Estimates from a network trained on simulations for possibly hypothetical materials:

compound  space group  system  theory  remark  result
Al4 Au4 Ca2 In5 Pd6  No. 5  -  ML-r²SCAN  -  plasma frequency 4.61 eV
Cd1 Hg2 S4 Zn1  No. 121  H_i  ML-r2SCAN with HSE06 band edges  further charges may be stable  transition level above valence band (+1/0) 1.36 eV
GaS (0001) [P6_3/mmc] grown on AlGaAs2 (100) [P-4m2] [zincblende (110)]  -  -  ML-r2SCAN+rVV10 with HSE06 band edges  -  valence offset (film less substrate) -0.76 eV
melt-quenched amorphous W72Ir23Si5  -  -  ML-r²SCAN  a learned potential made the glass; the modulus is about 15% above a fully relaxed glass's  Young's modulus 225 GPa
CdCl2 (0001) [R-3m] grown on Rb2TeCl6 (110) [Fm-3m]  -  -  ML-r2SCAN+rVV10 with HSE06 band edges  -  valence offset (film less substrate) -2.02 eV
Na2TlGaSe4  I-4  -  ML-r2SCAN+rVV10  -  hole mass 0.89 m_e
glassy (TiO2)0.693(Bi2O3)0.307  -  -  ML-r²SCAN  a learned potential made the glass  static dielectric constant 30.8
LaMg3As3  Pnma  -  ML-r2SCAN+rVV10  -  mean lattice thermal conductivity with one isotope of each element at 300 K by the Boltzmann equation in r2SCAN 2.71 W/(m K)
Al3 As1 La6 Mg1 Se13  No. 143  -  ML-r²SCAN  -  static dielectric constant 19.1
Ga1 K2 O3  No. 36  -  ML-r²SCAN  -  shear modulus 19.1 GPa
Ba2Ca10Mg3Zn9  Cm  -  ML-r²SCAN  -  estimated band gap 0.00 eV
rubidium tetrabromoaurate(III)  No. 14  -  ML-HSE  -  electronic permittivity 3.95